Estimates for ideal, clean interfaces

Pmn21 WTe2(001) on P63/mcm Ti5Si3(10-11) by ML-predicted r2SCAN+rVV10 => work of separation per unit area 1.4 J/m2
Nb$_{2}$Se(100)/PbS(110) by ML-predicted r2SCAN+rVV10 (remark: this method failed a lab check: work of separation) => work of separation per unit area 1.1 J/m2